Neural-network predictions for materials that may not exist (not simulated directly):

The (100) surface of orthorhombic CoSnO(AsO4) in Pnma (from the bulk band edges) was studied in ML-HSE06 hybrid DFT, where its E_vac − E_VBM equals 7.61 eV.
monoclinic Zn2Cd11O13 in Cm was studied in ML-r2SCAN+U (remark: without LO-TO splitting), where its highest Γ-point phonon frequency equals 519 cm^-1.
Within ML-r2SCAN+rVV10, rhombohedral AgIn5Se8 in R3m is found to have a K0 of 56 GPa.
Rb2CeNi3S6 in Fmmm (temperature: 300) was studied in ML-r2SCAN meta-GGA, where its average lattice thermal conductivity κL at 300 K without isotope scattering (Boltzmann transport equation, r2SCAN) equals 1.80 W/m-K.
Within ML-r2SCAN meta-GGA, Mn at infinite dilution in alpha-chromium metal is found to have a ΔH_sol (elemental solute reference) of 0.26 eV.
The (100) surface of GaAl3Sb4 in P-43m (from the bulk band edges) was studied in ML-HSE06 hybrid DFT, where its E_vac − E_VBM equals 5.01 eV.
hexagonal CuCa3Hf3F20 in P63/m was studied in ML-r2SCAN meta-GGA, where its valence-band hole effective mass equals 23.5 m₀.
Within ML-r2SCAN with HSE06 band edges, RhBi2 on Ga2AsP(001) (remark: this method failed a lab check) is found to have an n-type Schottky barrier height of 1.20 eV.